Compound & Space group & Method & VLT (10 nm film) [%] \\
\hline
tetragonal Ti5Al10Ag3Au2 & P4_2/mmc, No. 131 & ML-r²SCAN & 25.7 \\
monoclinic Rh4SiAs3 & Pm, No. 6 & ML-r²SCAN & 20.5 \\
Mn5Ni8Sn3 & C2/m & ML-r²SCAN & 29.2 \\
tetragonal NiAl9 & P4/mmm, No. 123 & ML-r²SCAN & 9.6 \\
orthorhombic Y3RhAg2 & Cmmm, No. 65 & ML-r²SCAN & 47.4 \\
trigonal Zr10Ge7 & P-31m, No. 162 & ML-r²SCAN & 26.4 \\
orthorhombic Nb8Ag2P3Au2N & Immm, No. 71 & ML-r²SCAN & 19.9 \\
monoclinic La8AuZn2 & C2/m, No. 12 & ML-r²SCAN & 20.6 \\
tetragonal YRh4Zn3 & P4/mmm, No. 123 & ML-r²SCAN & 24.7 \\
rhombohedral Mg4IrCu2 & R-3m, No. 166 & ML-r²SCAN & 23.7 \\
cubic Sc10In7Cu7Pt2Au & F-43m, No. 216 & ML-r²SCAN & 27.5 \\
orthorhombic ZrRhGa2 & Cmcm, No. 63 & ML-r²SCAN & 24.8 \\
tetragonal La2Ga2Sn & P4/mbm, No. 127 & ML-r²SCAN & 20.3 \\
rhombohedral Sc3Pd4Al & R-3m, No. 166 & ML-r²SCAN & 56.0 \\
tetragonal Cu6Ir5Ru5Rh6 & I4mm, No. 107 & ML-r²SCAN & 10.2 \\
triclinic Pt3Zn2Sb2 & P-1, No. 2 & ML-r²SCAN & 26.2 \\